Surrogate-model predictions

monoclinic HfO2, complex of a C_Hf substitution and Nb in place of one Hf atom
functional: ML-estimated HSE06
remark: shallow levels aren't counted
(-1/-2) level measured from the valence band maximum: 4.34 eV

4H-SiC, nearest-neighbour configuration of Cl at an interstitial site and S at a site normally held by C
functional: estimated HSE06
remark: shallow levels aren't counted
transition level below conduction band (0/-1): 0.23 eV

hexagonal GaN, O on N's site next to interstitial Co
functional: surrogate HSE06
binding energy (positive if they attract) (Fermi level at the conduction band's bottom): -0.07 eV

α-Al2O3 (R-3c), Fe at an interstitial site with Zn on the Al sublattice as its nearest neighbour
functional: ML-predicted HSE06
equilibrium binding energy at the conduction band's bottom: 0.32 eV

Si (Fd-3m), Mg migration by the vacancy mechanism, diamond-cubic, on Si's site, paired with a vacancy of Si, charge -1
functional: surrogate r2SCAN
rate-limiting migration barrier: 2.01 eV